## monoclinic Co3FeGe4 in Pm
ML-DFT-PBEsol results
Young's modulus: 243 GPa

## orthorhombic CuF9Fe3K in Pnma
ML-r²SCAN+U results
largest spin moment within a sphere: 3.66 μB

## orthorhombic Er2S5Zr in Pnma
ML-DFT-r2SCAN results
volume: 20.1 Å³/atom

## hexagonal Ba2MgO9SrTa2 in P63/mmc
ML-DFT-r2SCAN results
gap slope with pressure: 6 meV/GPa

## Na2TaNbO6 in R3
ML-r²SCAN shifted to the HSE06 gap results
direct absorption at 589 nm: 0.0 per μm

## trigonal Rh4Si3Zn in P3m1
ML-DFT-r2SCAN results
interband ε2 (3 eV): 12.1

## tetragonal AlCu2Se4Si in I-42m, 300 K
ML-DFT-r2SCAN results
lattice thermal conductivity (c): 4.0 W/(m K)

## rhombohedral Fe3Ir2O24P6Ti in R3
ML-r²SCAN+U results
minimum lattice thermal conductivity: 1.52 W/(m K)

## monoclinic C2H10Li2Cl2O8S2 in C2/c
ML-r²SCAN with spin–orbit coupling results
conduction spin splitting: 0.0 meV

## monoclinic SrC10N2H8Br2 in C2/m
ML-DFT-HSE06 results
refractive index: 1.71

## monoclinic Br8Fe2Mg in C2/m
ML-r²SCAN+U+rVV10 results
distance to the next conduction band of its spin: 0.01 eV

## 1:2 ordered perovskite barium magnesium niobate, Hf on the Nb site (Hf_{Nb}), in the growth regime where the defect forms most readily
ML-r²SCAN with HSE06 band edges results
remark: further charges may be stable
formation energy with Fermi level at valence band top (charge -1): 1.32 eV